Calculated results with some random noise added

Compound	Space group	Case	Method	Remark	Result
monoclinic hafnium dioxide	P2₁/c, #14	defect pair of strontium replacing hafnium and calcium replacing hafnium (SrHf–CaHf)	approximate HSE06	-	binding energy (positive if they attract) (Ca_Hf(-2) + Sr_Hf(-2) → Ca_Hf–Sr_Hf(-4)) -0.87 eV
beta-trisilicon tetranitride	P6₃/m, #176	defect pair of a vacant nitrogen site and titanium replacing silicon (VN–TiSi)	approximate HSE06	-	binding energy (positive if they attract) (Ti_Si(-1) + v_N(-2) → Ti_Si–v_N(-3)) 1.35 eV
wurtzite GaN	P63mc	Sc on Ga's site next to interstitial N	approximate HSE06	-	transition level above valence band (+1/0) 1.32 eV
h-BN	P63/mmc	Al on B's site next to C on B's site	approximate HSE06	-	transition level above valence band (+1/0) 3.96 eV
α-aluminium oxide	-	nitrogen replacing oxygen (NO)	approximate HSE06	N_O(+4) may not be converged	transition level above valence band (+4/+3) -0.13 eV
monoclinic gallia	-	defect pair of silicon replacing gallium and carbon replacing oxygen (SiGa–CO)	approximate HSE06	-	transition level below conduction band (0/-1) 0.71 eV
cubic yttrium(III) oxide	-	zinc replacing yttrium (ZnY)	approximate HSE06	the host may rearrange around Zn_Y(+1); the host may rearrange around Zn_Y(+2)	transition level above valence band (+2/+1) 0.04 eV
baddeleyite (zirconium oxide)	-	defect pair of scandium replacing zirconium and carbon replacing oxygen (ScZr–CO)	approximate HSE06	C_O–Sc_Zr(+3) has rearranged away from the named sites	binding energy (positive if they attract) (Fermi level at mid-gap) 1.37 eV